# Output of a DFT surrogate (not first-principles results)

a-Ag2Se3 was studied in ML-r²SCAN+rVV10 (remark: a learned potential made the glass), where its tensile modulus equals 33 GPa.
Within an ML model of a dielectric-dependent hybrid + SOC, the BaHfxSn1−xO3 (x = 0.75)/CaHfO3 interface, (001) orientation, at the in-plane lattice constant of AgNbO3 (remark: this method failed a lab check) is found to have a valence band offset ΔE_v (positive if lower in CaHfO3) of -0.1 eV.